According to ML-DFT (r2SCAN), Ho6Mn6Co23Cu in #14 has a plasma frequency of 2.40 eV.
At the ML-r2SCAN+D3 level, melt-quenched amorphous Se-Ga-Si (19 at.% Ga and 16 at.% Si, balance Se) (remark: a learned potential made the glass) shows a ΔE_form of -0.46 eV per atom.